Machine-learning estimates, not calculations

[ML-r2SCAN+rVV10] CuPd (110)–ε-TaN-type TaN (11−20) interface (remark: this method has passed no lab check, and failed one on pairs that react): work of separation = 2.2 J/m²
[ML-r2SCAN+rVV10] Li (110) [Im-3m]/Fe (110) [Im-3m] interface: work of separation = 2.16 J/m²
[ML-r2SCAN+rVV10] NiAs (10-10) [P6₃/mmc]/Ca₂Ta₂O₇ (110) [Fd-3m] interface (remark: this method failed a lab check: work of separation): work of separation = 0.46 J/m²
[ML-r2SCAN+rVV10] CuS₂ (100) [Pa-3]/PtP₂ (100) [Pa-3] interface (remark: this method failed a lab check: work of separation): work of separation = 1.25 J/m²
[ML-r2SCAN+rVV10] Ru₂B₃ (10-11) [P6₃/mmc]/NbAu₂ (10-11) [P6/mmm] interface: work of separation = 3.72 J/m²
[ML-r2SCAN+rVV10] HgIn (01-12) [R-3m]/LiPb (11-20) [R-3m] interface: work of separation = 0.93 J/m²
[ML-r2SCAN+rVV10] Nb₃Te (111) [Pm-3n]/BaF₂ (111) [Fm-3m] interface (remark: this method failed a lab check: work of separation): work of separation = 1.38 J/m²
[ML-r2SCAN+rVV10] TiW (110) [Fd-3m] [bcc (110)]/ZnSiAs₂ (110) [I-42d] interface (remark: this method failed a lab check: work of separation): work of separation = 2.9 J/m²
[ML-r2SCAN+rVV10] Ni (100) [Fm-3m]/TiSi₂ (021) [Cmcm] interface: work of separation = 4.47 J/m²
[ML-r2SCAN+rVV10] TbZn (110) [Pm-3m]/W (110) [Im-3m] interface: work of separation = 3.61 J/m²
[ML-r2SCAN+rVV10] Li (110) [Im-3m]/HfB₂ (10-11) [P6/mmm] interface: work of separation = 2.25 J/m²
[ML-r2SCAN+rVV10] Ta (110)–NbSi₂ (11−21) interface (remark: this method has passed no lab check, and failed one on pairs that react): work of separation = 4.43 J/m²
[ML-r2SCAN+rVV10] V₂O₅ (001) [P2₁/m]/BeSe (111)A [F-43m] interface: work of separation = 1.32 J/m²
[ML-r2SCAN+rVV10] PtSe₂ (0001) [P-3m1]/Bi₂Ti₄O₁₁ (20-1) [C2/c] interface (remark: this method failed a lab check: work of separation): work of separation = 0.28 J/m²
[ML-r2SCAN+rVV10] BaAg₂ (011) [Imma]/WB₂ (0001) [P6₃/mmc] interface: work of separation = 2.06 J/m²
[ML-r2SCAN+rVV10] I4/mcm Nb5Si3(101) on C2/c Ta2O5(100) (remark: this method failed a lab check: work of separation): work of separation = 2.34 J/m²
[ML-r2SCAN+rVV10] ZrB₂ (10-11) [P6/mmm]/HgCdTe₂ (001) [P-4m2] [zincblende (100)] interface (remark: this method failed a lab check: work of separation): work of separation = 1.38 J/m²
[ML-r2SCAN+rVV10] CuInSe₂ (110) [I-42d]/ZrOS (110) [P2₁3] interface: work of separation = 1.1 J/m²
[ML-r2SCAN+rVV10] Ni (001)–CoSi (001) interface (remark: this method has passed no lab check, and failed one on pairs that react): work of separation = 4.12 J/m²
[ML-r2SCAN+rVV10] CoCr₂O₄ (111) [Fd-3m]/BiTaO₄ (010) [Pnna] interface: work of separation = 1.32 J/m²
[ML-r2SCAN+rVV10] WB (001) [I4₁/amd]/BaHCl (001) [P4/nmm] interface (remark: this method failed a lab check: work of separation): work of separation = 0.72 J/m²
[ML-r2SCAN+rVV10] TaIrTe₄ (001) [Pmn2₁]/Na (110) [Im-3m] interface: work of separation = 0.87 J/m²
[ML-r2SCAN+rVV10] Al (001)–BaO-terminated BaSnO₃ (001) interface (remark: this method failed a lab check: a work of adhesion's change between two substrates): work of separation = 1.08 J/m²
[ML-r2SCAN+rVV10] I4/mcm Hf2Ge(101) on I4/mcm Ir3Si(001): work of separation = 4.91 J/m²
[ML-r2SCAN+rVV10] P6/mmm VB2(10-11) on P63/mmc Pt2Si3(10-10): work of separation = 2.28 J/m²
[ML-r2SCAN+rVV10] ScAl₃ (111) [Pm-3m]/ScRh₃ (111) [Pm-3m] interface: work of separation = 4.48 J/m²
[ML-r2SCAN+rVV10] TaS₂ (0001) [P6₃/mmc]/DyH₂ (111) [Fm-3m] interface: work of separation = 1.91 J/m²
[ML-r2SCAN+rVV10] CuS (0001) [P6₃/mmc]/TaSi₂ (10-10) [P6₄22] interface: work of separation = 2.58 J/m²
[ML-r2SCAN+rVV10] Pt (110) [Fm-3m]/MnTe (10-10) [P6₃/mmc] interface (remark: this method failed a lab check: work of separation): work of separation = 2.44 J/m²
[ML-r2SCAN+rVV10] Pm-3n V3Si(100) on P6422 TaSi2(10-11): work of separation = 4.12 J/m²
[ML-r2SCAN+rVV10] Im-3m W(110) on Fm-3m Pb(100): work of separation = 2.33 J/m²
[ML-r2SCAN+rVV10] MoP₂ (010) [Cmc2₁]/Nb₂Se (100) [C2/m] interface: work of separation = 1.5 J/m²